ML-r²SCAN predicts that Tm<sub>16</sub>Zn<sub>3</sub>AgRu<sub>12</sub> (#146) has a plasma frequency of 3.07 eV.